Estimates from a network trained on simulations for real and hypothetical materials (not first-principles results):

formula & space group & case & method & result \\
\hline
amorphous Al51Si28La21 oxynitride with 34% N & - & - & an ML model of a learned potential & density 3.87 g/cm³ \\
Tl12Ti5O16 & I-43m & (111) surface, from the bulk band edges & ML-r2SCAN & ionization energy 5.23 eV \\